Values estimated by a neural network for known or invented materials (not calculations):

| Compound | Symmetry | System | Functional | Remark | Result |
|---|---|---|---|---|---|
| ZrCuP2(100) surface | P4/nmm | - | ML-r2SCAN meta-GGA | - | surface energy γ 1.42 J/m2 |
| Sc2GeTe | R-3m | - | ML-HSE06 hybrid DFT | - | predicted Eg 0.00 eV |
| K4Rb2Ga3Ag3As6(02-21) surface | R-3 | - | ML-r2SCAN+rVV10 | - | surface energy γ 0.49 J/m2 |
| HfRh3/diamond(110) contact | - | - | ML-r2SCAN meta-GGA | - | interfacial energy 4.04 J/m2 |
| Zr2Ir2GeTe | P-4m2 | Ir–Te antisite pair, charge: 0 | ML-r2SCAN meta-GGA | - | site-exchange energy for two neighboring atoms 3.86 eV |
| PdSi/AlGaN2(10-10) contact | - | - | ML-r2SCAN meta-GGA | - | interfacial energy 1.29 J/m2 |
| Ba5Sc2(001) surface | C2/c | - | ML-r2SCAN meta-GGA | - | surface energy γ 0.38 J/m2 |
| IrPdAl4 | C2/m | - | ML-r2SCAN meta-GGA | - | E_form -0.76 eV atom⁻¹ |
| CoNi6Cu | Fm-3m | - | ML-r2SCAN meta-GGA | - | unscreened plasma frequency 6.33 eV |
| CaLaAgTe3 | P21/m | - | ML-r2SCAN+rVV10 | - | electron band mass 0.46 m0 |
| Li3Hf3Zr3S11 | P4mm | - | ML-r2SCAN+rVV10, from the Fermi surface | - | mean intraband plasma frequency 3.16 eV |
| TaPd5Si | P4/mmm | - | ML-r2SCAN meta-GGA | - | B0 199 GPa |
| CoFeAs(001) surface | Pnma | - | ML-r2SCAN meta-GGA | - | electron work function 4.48 eV |
| Rh2InTe | P21/c | - | ML-r2SCAN meta-GGA | - | shear modulus G 50 GPa |
| Y9TaGa2 | P4/mmm | - | ML-r2SCAN meta-GGA | - | unscreened plasma frequency 1.86 eV |
| Ag | Fm-3m | dilute Ca solute | ML-r2SCAN meta-GGA | - | E_sol relative to the pure solute element -0.38 eV |
| interface of InxAl1−xP (x = 0.875) with Zn0.6875Cd0.3125Se0.8125Te0.1875, coherently strained to (001)-oriented InP | - | - | ML-HSE06 with spin–orbit coupling | this method failed a lab check | conduction band offset ΔEc (positive if lower in In0.875Al0.125P) -0.04 eV |
| FrCrTe2 | P1 | - | ML-r2SCAN+rVV10 and PBEsol+U | - | ε(0) 13.5 |
| TlInCl2 | Amm2 | - | ML-r2SCAN+rVV10 | - | hole effective mass mh* 0.45 m0 |
| Hf5ZnB8 | P-6m2 | (11-20) surface | ML-DFT (PBEsol) | - | electron work function 3.90 eV |
| Sc2CaN3 | I4/mmm | - | ML-r2SCAN, quasi-harmonic to first order | - | r²SCAN orientation-averaged coefficient of linear thermal expansion at 300 K 10.2 ×10⁻⁶ K⁻¹ |
| interface between a-MgO0.61N0.26 and monolayer MoTe2 | - | - | ML-r2SCAN with hybrid band edges | a learned potential made the glass; this method failed a lab check | electron injection barrier 1.53 eV |
| Li15HfTl6In2Pd(20-21) surface | P-3m1 | - | ML-r2SCAN meta-GGA | - | electron work function 3.25 eV |
| HfNi2Si2/β-Ga2O3(-201) contact | - | - | ML-r2SCAN meta-GGA | - | interfacial energy -1.23 J/m2 |